According to ML-r2SCAN+rVV10, monoclinic C14H14CdN4S2 in P21/c, monoclinic has a conduction-band effective mass of 5 m₀.
According to ML-DFT-r2SCAN, tetragonal Cs2TeO4 (caesium tellurate) in I4/mmm, tetragonal has a conduction-band effective mass of 0.5 m₀.
According to ML-DFT-r2SCAN, NaAlO2 in Pna21 has a conduction-band effective mass of 0.4 m₀.
At the ML-HSE06 with spin-orbit coupling where it matters, over all directions level, monoclinic BaGeSnO5 in P21/m, monoclinic (carriers: electrons) shows a conduction-band effective mass of 0.4 m₀.
At the ML-DFT-r2SCAN level, triclinic V6Ni11O26 in P-1, triclinic shows a conduction-band effective mass of 14 m₀.
At the ML-DFT-r2SCAN level, monoclinic NdTaO4 (neodymium orthotantalate) in C2/c, monoclinic shows a conduction-band effective mass of 1.3 m₀.
According to ML-r2SCAN+U, rhombohedral Cr3LiRb2F12 in R-3m, rhombohedral has a conduction-band effective mass of 4 m₀.
At the ML-r2SCAN+rVV10 level, monoclinic Sn3Be2Hf2Rb4S12 in P21, monoclinic shows a conduction-band effective mass of 1.2 m₀.
According to ML-DFT-r2SCAN, orthorhombic InNa3P2 in Pnma, orthorhombic has a conduction-band effective mass of 0.16 m₀.
At the ML-DFT-r2SCAN level, tetragonal Ga2AuScSe4 in I-4, tetragonal shows a conduction-band effective mass of 0.4 m₀.
At the ML-DFT-r2SCAN level, monoclinic ScC2BrO6 in C2/c, monoclinic shows a conduction-band effective mass of 2.4 m₀.
At the ML-DFT-r2SCAN level, rhombohedral AlBe3AgO5 in R3m, rhombohedral shows a conduction-band effective mass of 0.7 m₀.